Surrogate-model predictions

Within estimated HSE06, As occupying one Si site directly beside S occupying one C site in β-SiC (remark: shallow levels aren't counted) is found to have a ε(+3/+1) − E_V of 1.5 eV.